Surrogate-model predictions for materials that may not exist:

We ran ML-r2SCAN+rVV10 with HSE06 band edges on zinc telluride (110)/Ga2AsP(112) [zincblende (110)] and found that its valence offset (film less substrate) is -0.10 eV.
We ran ML-r2SCAN meta-GGA on Mn and Bi on each other's sites in Mn2Bi3 (R-3c) (charge: 0) and found that its energy to exchange two nearby atoms is 2.06 eV.
When vanadium on top of germanium(110) is calculated with ML-r2SCAN meta-GGA, the interface energy is 0.32 J/m².
We ran ML-r2SCAN meta-GGA on Sc3RuC4 on top of boron arsenide (110) and found that its interface energy is 0.01 J/m².